Estimated by a model fitted to DFT

When a nearest-neighbor pair of substitutional Mg on the In sublattice and a Li_In substitution in bixbyite In2O3 [Ia-3] is calculated with surrogate HSE06 (remark: shallow levels aren't counted), the 0/-1 ionization level above the VBM is 1.24 eV.

We ran ML-HSE06 on the S-on-O substitution immediately neighbouring substitutional As on the Zn site in wurtzite ZnO [P63mc] (remark: shallow levels aren't counted) and found that its ε(+2/+1) − E_V is 1.3 eV.

We ran ML-estimated HSE06 on the C interstitial immediately neighbouring the Re_Sc substitutional defect in cubic Sc2O3 [Ia-3] (remark: shallow levels aren't counted) and found that its transition level above valence band (+2/+1) is 2.95 eV.

When N on the Si sublattice directly beside interstitial Fe in diamond cubic Si [Fd-3m] is calculated with ML-predicted HSE06 (remark: shallow levels aren't counted), the ε(+1/0) above the valence band maximum is 0.44 eV.